formula & space group & case & theory & remark & result \\
\hline
La4InSi3 & Pmm2 & - & ML-DFT (r2SCAN) & - & bulk modulus −V(∂P/∂V) 63 GPa \\
orthorhombic Cs$_9$Na$_{12}$Mg$_4$Tl$_3$Br$_{32}$ & Amm2 & - & ML-r2SCAN+rVV10 shifted to the HSE06 gap & - & constringence 25.5 \\
tetragonal Ca-Rh-Pd-Ta compound CaRhPd$_2$Ta & P4/mmm & - & ML-DFT (r2SCAN) & - & imaginary part of the interband dielectric function at 5 eV 8.21 \\
orthorhombic Hf-Zr-Pd-Ir compound HfZrPdIr & Pmm2 & - & ML-DFT (r2SCAN) & - & maximum Drude plasma frequency 4.54 eV \\
CrRh6Ir2 & C2/m & - & ML-DFT (r2SCAN) & - & 633 nm reflectance 77.0 % \\
tetragonal Ba$_3$Al$_2$Cu$_7$Sb$_5$As$_2$ & I-4 & - & ML-r2SCAN+rVV10 & - & longitudinal speed of sound 4.10 km s⁻¹ \\
monoclinic potassium indium mercury bromide (K$_3$In$_2$HgBr$_{10}$) & P2$_1$/m & - & ML-r2SCAN+rVV10 & - & cohesive energy of the solid 2.71 eV atom⁻¹ \\
rhombohedral TlCd$_2$H$_{12}$Ir$_2$Pb & R-3m & - & ML-DFT (r2SCAN) & - & theoretical density 7.60 g/cc \\
LaSiC6 & P2/m & - & ML-DFT (r2SCAN) & probably metallic, and in good metals electrons carry most of the heat & minimum phonon thermal conductivity 1.60 W/(m K) \\
TePb5S6 & P-62m & - & ML-r2SCAN+rVV10 & - & spacing of the two lowest CBs 0.22 eV \\
monoclinic GeRu$_2$O$_5$ & P2$_1$ & - & ML-DFT (r2SCAN) & - & estimated band gap including spin-orbit coupling 0.01 eV \\
orthorhombic Ba$_5$Ca$_3$La$_2$In$_5$Pd$_5$ & Amm2 & - & ML-DFT (r2SCAN) & - & imaginary part of the interband dielectric function at 5 eV 4.65 \\
Co3V2O8 & P-1 & neutral V vacancy, V-rich & ML-DFT (r2SCAN) & - & change in net magnetic moment 1.00 μ_B \\
monoclinic C$_{11}$H$_{17}$N$_5$As$_5$ & C2 & - & ML-r2SCAN+rVV10 & - & electron DOS mass m$_{de}$ 4.5 m₀ \\
tetragonal Al-V-Zn compound Al$_3$VZn$_2$ & P4/mmm & - & ML-DFT (r2SCAN) & - & elastic stiffness constant C$_{13}$ 71 GPa \\
tetragonal samarium scandium rhodium germanide (Sm$_2$ScRh$_3$Ge$_4$) & P-4m2 & - & ML-DFT (r2SCAN) & - & ρλ along the worst axis 39.8 ×10⁻¹⁶ Ω m² \\